# Values estimated by a neural network for materials that may not exist

Formula  Space group  Method  Vibrational free energy F_vib at T = 50 K [meV/atom]
As2Rb2S6Sn  P-3  ML-r2SCAN+rVV10  32.2